Estimates, from a fitted model

Columns: ML-estimated band gap [eV]; ML-estimated Debye temperature [kelvins]; ML-estimated optical dielectric constant; ML-estimated thermal conductivity [W/(cm K)]; ML-estimated volume per atom [Å³/atom]
Eu2S6W = 1.4 220 8 0.022 22.7
Sm0.7Eu0.3VO4 = 3.2 390 3.9 0.046 14.09
YAgHfSe0.32S3.68 = 1.9 240 6.7 0.012 22.7
CaCu3Fe4O12 = 0.22 590 10 0.058 9.62
Al1.53B0.47O3 = 7.8 800 2.6 0.068 10.35
GaP0.98Sb0.02 = 2.2 440 9 0.45 20.5
BaGeIn2Se6 = 2.1 190 6.5 0.0054 28.4
AlKS4Sn = 2.9 220 4.2 0.013 27.0
BrHg3InS4 = 2.2 150 6.1 0.0059 25.2
Cs1.94Rb0.06ZnBr4 = 5.3 110 2.8 0.0050 38.6
As2Br3Hg4 (No. 205) = 1.7 120 7.2 0.0049 27.7
Mn2Se8Te3 = 1.2 170 13 0.011 26.1
ZnOAs0.02P0.02 = 3.3 420 3.7 0.13 12.16
Ag2MgSiSe4 = 2.5 200 5.8 0.0040 24.5
BaZr0.9Fe0.1O3 = 3.0 510 4.4 0.042 14.50
OSeSrZn = 3.1 290 4.6 0.024 20.7
Sn0.99In0.02Ga0.0188Cr0.0012Te = 0.25 190 40 0.020 31.8
Na0.5GePb0.95Ca0.8O4 = 3.8 320 3.8 0.014 14.85
Ba0.75Cu2Si0.25GeS4 = 2.5 310 6.2 0.0079 20.9
Hg0.25Sr0.75O = 3.1 320 4.0 0.027 16.79
SrB0.8Fe0.2NO = 2.3 390 3.7 0.027 13.49
MoS0.04Se1.96 = 1.5 250 13 0.26 20.1
CsPb0.37Ge0.63Br3 = 2.0 130 4.8 0.0038 37.2
AlCrO8P2 = 3.6 530 2.7 0.043 12.32
C8FeNO8 = 4.3 310 2.6 0.046 16.05
O17Si2Ta4Y2 = 4.7 480 4.1 0.025 12.03
Rb2Cd0.3Hg2.7Sn2S8 = 2.4 160 5.1 0.0049 28.1
KO8PrW3 = 1.1 400 5.4 0.039 12.91
La2Sn0.3Ge0.7Se5 = 1.5 230 7.5 0.0079 26.5
KBaF3 = 10.0 280 2.0 0.024 20.4
Ba(ScSe2)2 = 1.7 260 7.0 0.015 25.7
F2H4O4Sb = 5.0 310 2.4 0.018 10.08